cubic ordered Be₁₂P₂Se₁₀.₅S₄.₅ in F-43m, substitutional lithium impurity at the beryllium site, optimal growth conditions for forming the defect by ML-r2SCAN with HSE06 band edges (remark: further charges may be stable) → defect formation enthalpy with the Fermi energy at midgap 0.23 eV
trigonal ordered Mg₀.₅Cd₀.₅Se in P3m1, magnesium-on-cadmium antisite, optimal growth conditions for forming the defect by ML-r2SCAN with HSE06 band edges (remark: further charges may be stable) → defect formation enthalpy with the Fermi energy at midgap -0.03 eV